Rough figures, taken from calculations and perturbed at random.

Turning to Sb_Ge or Sb_Si at the Si0.5Ge0.5/Si(111) interface (1.95 x 10^14 cm^-2) (remark: the alloy is an ordered stand-in), the approximate DFT (r2SCAN) segregation energy (from the interior of Si0.5Ge0.5) amounts to -0.02 eV.
For Mn in place of Al or Ga at the interface of Al0.5Ga0.5As on GaAs(001) (1.56×10¹⁴ per cm²), approximate DFT (r2SCAN) gives the segregation energy (from the interior of Al0.5Ga0.5As) as -0.1 eV.
For substitutional In on the Al or Ga site at the AlAs/GaAs(001) heterointerface (1.56 x 10^14 cm^-2), approximate DFT (r2SCAN) gives the segregation energy (from the interior of AlAs) as about -0.01 eV.
For reference, the approximate DFT (r2SCAN) segregation energy (from the interior of GaN) for substitutional Sc on the Ga or In site at the In0.25Ga0.75N/GaN(0001) heterointerface (2.85 x 10^14 cm^-2) (remark: a nearly equal site gives another shift) is -0.1 eV.
The segregation energy (from the interior of Ge) that approximate DFT (r2SCAN) assigns to the Ge/Si(110) heterojunction with Sn on an interfacial Ge or Si site (0.8 x 10^14 cm^-2) is 0.0 eV.
For the segregation energy (from the interior of In0.5Ga0.5P) of an interstitial fluorine atom at the interface of In0.5Ga0.5P grown on (001)-oriented GaAs (1.56 x 10^14 cm^-2), approximate hybrid DFT (HSE06) yields -0.23 eV.
When Sn substituting for Al, Ga or In at the In0.5Al0.5As/In0.5Ga0.5As(001) interface (1.44 x 10^14 cm^-2) is treated with approximate DFT (r2SCAN), the segregation energy (from the interior of In0.5Ga0.5As) is about 0.0 eV.
Entry for Sn in place of Ge or Si at the interface of Si0.5Ge0.5 on Si(001) (1.69×10¹⁴ per cm²) (remark: the alloy is an ordered stand-in): approximate hybrid DFT (HSE06) segregation energy (from the interior of Si0.5Ge0.5) = about 0.0 eV.
The approximate DFT (r2SCAN) data give the segregation energy (from the interior of In0.5Al0.5P) for Cd substituting for Al, Ga or In at the In0.5Al0.5P/In0.5Ga0.5P(001) interface (0.78 x 10^14 cm^-2) as -0.13 eV.
The approximate hybrid DFT (HSE06) functional places the segregation energy (from the interior of Si0.5Ge0.5) for Se in place of Ge or Si at the interface of Si0.5Ge0.5 on Si(111) (1.95×10¹⁴ per cm²) (remark: the alloy is an ordered stand-in) at 0.08 eV.
If approximate DFT (r2SCAN) is used for nitrogen occupying the phosphorus site at the boundary between the In0.5Al0.5P layer and the underlying In0.5Ga0.5P(001) (0.78 x 10^14 cm^-2), the resulting segregation energy (from the interior of In0.5Ga0.5P) is about -0.63 eV.
Entry for O as an interstitial at the interface of Ge on Si0.25Ge0.75(001) (1.59×10¹⁴ per cm²) (remark: the alloy is an ordered stand-in): approximate hybrid DFT (HSE06) segregation energy (from the interior of Ge) = -1.8 eV.
Result for substitutional Fe on the Ga or In site at the In0.25Ga0.75N/GaN(0001) heterointerface (2.85 x 10^14 cm^-2) (remark: a nearly equal site gives another shift), approximate hybrid DFT (HSE06) level, segregation energy (from the interior of GaN): -0.03 eV.
With exchange and correlation described by approximate DFT (r2SCAN), the segregation energy (from the interior of Si) for Be_Si at the GaP/Si(001) heterointerface (1.69 x 10^14 cm^-2) is about -1.05 eV.
